Machine-learning estimates, not calculations

2H-WSe2 [P63/mmc], complex of a Te dopant on a Se site and a Ni dopant on a W site by ML-estimated HSE06 (remark: shallow levels aren't counted) => trap level E_t − E_v (-2/-1) 1.18 eV
4H-SiC [P63mc], complex of a Te dopant on a C site and a C-on-Si antisite by ML-HSE06 (remark: shallow levels aren't counted) => trap level E_t − E_v (0/+1) 2.16 eV
monoclinic Ga2O3, complex of a Ti dopant on a Ga site and a Se dopant on an O site by surrogate HSE06 (remark: shallow levels aren't counted) => trap level E_t − E_v (0/+1) 3.46 eV
CaF2 [Fm-3m], Sr on Ca's site next to Te on F's site by ML-estimated HSE06 (remark: shallow levels aren't counted) => acceptor ionization energy (-1/0) 4.41 eV
Si-I, complex of a native Si interstitial and a Ni interstitial by ML-estimated HSE06 (remark: shallow levels aren't counted) => trap level E_t − E_v (0/+2) 0.49 eV
corundum (Al2O3), complex of a H interstitial and a P dopant on an Al site by estimated HSE06 (remark: shallow levels aren't counted) => trap level E_t − E_v (-1/+1) 5.3 eV
2H-MoS2 [P63/mmc], I on S's site next to Y on Mo's site by ML-HSE06 (remark: shallow levels aren't counted) => acceptor ionization energy (-1/0) 0.29 eV
zinc-blende CdTe, complex of a Cr interstitial and a Cl dopant on a Te site by estimated HSE06 (remark: shallow levels aren't counted) => trap level E_t − E_v (+1/+2) 0.49 eV
cubic C [Fd-3m], complex of a Mn interstitial and Pt at a substitutional site by surrogate HSE06 (remark: shallow levels aren't counted) => trap level E_t − E_v (+1/+2) 0.76 eV
bixbyite In2O3 [Ia-3], Ta on In's site next to interstitial In by surrogate HSE06 (remark: shallow levels aren't counted) => trap level E_t − E_v (+1/+2) 2.38 eV
monoclinic ZrO2 [P21/c], Cu on Zr's site next to Zr on O's site by surrogate HSE06 (remark: shallow levels aren't counted) => trap level E_t − E_v (+3/+4) 1.75 eV
bromellite (BeO), complex of a S dopant on an O site and a C dopant on a Be site by ML-estimated HSE06 (remark: shallow levels aren't counted) => trap level E_t − E_v (-5/-4) 9.56 eV
sinoite (Si2N2O), complex of a Re dopant on a Si site and a Mg dopant on a Si site by estimated HSE06 (remark: shallow levels aren't counted) => trap level E_t − E_v (0/+1) 1.28 eV
HfO2 [Pca21], Sr on Hf's site next to interstitial vanadium (V, which isn't a vacancy) by estimated HSE06 (remark: shallow levels aren't counted) => trap level E_t − E_v (+1/+3) 0.64 eV
cubic InP [F-43m], complex of a F interstitial and the In vacancy by surrogate HSE06 (remark: shallow levels aren't counted) => trap level E_t − E_v (-2/-1) 0.89 eV
tetragonal HfSiO4 [I41/amd], complex of a Re dopant on a Si site and a Mo dopant on a Hf site by estimated HSE06 (remark: shallow levels aren't counted) => acceptor ionization energy (-1/0) 4.8 eV
cubic BAs, complex of a Cl interstitial and a C dopant on an As site by surrogate HSE06 (remark: shallow levels aren't counted) => acceptor ionization energy (-1/0) 1.53 eV
monoclinic ordered Hf0.5Zr0.5O2 [Pc], complex of a H interstitial and a F interstitial, ordered alloy structure by ML-estimated HSE06 (remark: shallow levels aren't counted) => trap level E_t − E_v (-2/0) 4.15 eV
wurtzite AlN [P63mc], Fe on Al's site next to In on Al's site by ML-estimated HSE06 (remark: shallow levels aren't counted) => acceptor ionization energy (-1/0) 3.38 eV
α-GaN, complex of a native N interstitial and a Sc dopant on a Ga site by ML-estimated HSE06 (remark: shallow levels aren't counted) => acceptor ionization energy (-1/0) 2.44 eV
Cu2O [Pn-3m], Sn on Cu's site next to interstitial O by estimated HSE06 (remark: shallow levels aren't counted) => trap level E_t − E_v (0/+1) 0.5 eV
rhombohedral perovskite AlLaO3, complex of a H interstitial and a B dopant on a La site by ML-estimated HSE06 (remark: shallow levels aren't counted) => trap level E_t − E_v (-3/-1) 4.76 eV
rutile GeO2 [P42/mnm], Li on Ge's site next to Ta on Ge's site by estimated HSE06 (remark: shallow levels aren't counted) => trap level E_t − E_v (-2/-1) 1.43 eV
cubic Y2O3 [Ia-3], complex of an In dopant on an Y site and an Al dopant on an Y site by ML-predicted HSE06 (remark: shallow levels aren't counted) => trap level E_t − E_v (0/+1) 0.94 eV
B4 ZnO, complex of a Re dopant on a Zn site and an Ag dopant on a Zn site by estimated HSE06 (remark: shallow levels aren't counted) => trap level E_t − E_v (+1/+2) 1.59 eV
ZB GaAs, complex of a Zr dopant on a Ga site and an O dopant on an As site by ML-predicted HSE06 (remark: shallow levels aren't counted) => trap level E_t − E_v (0/+2) 0.44 eV
2H-WS2 [P63/mmc], Ag on W's site next to O on S's site by ML-estimated HSE06 (remark: shallow levels aren't counted) => acceptor ionization energy (-1/0) 0.36 eV
zinc-blende AlAs, complex of a Cr interstitial and a Re dopant on an Al site by estimated HSE06 (remark: shallow levels aren't counted) => trap level E_t − E_v (+1/+2) 0.58 eV
cubic Sc2O3, complex of an I dopant on an O site and a Be dopant on a Sc site by ML-estimated HSE06 (remark: shallow levels aren't counted) => trap level E_t − E_v (+2/+4) 0.52 eV
β-Si3N4 [P63/m], Ge on Si's site next to Sc on Si's site by estimated HSE06 (remark: shallow levels aren't counted) => trap level E_t − E_v (-3/-1) 5.05 eV
zinc-blende ZnSe [F-43m], complex of an Y dopant on a Zn site and a Ti dopant on a Zn site by ML-predicted HSE06 (remark: shallow levels aren't counted) => trap level E_t − E_v (+2/+3) 0.63 eV
alpha-quartz SiO2 [P3221], complex of a F interstitial and a Fe dopant on a Si site by ML-HSE06 (remark: shallow levels aren't counted) => trap level E_t − E_v (0/+1) 0.36 eV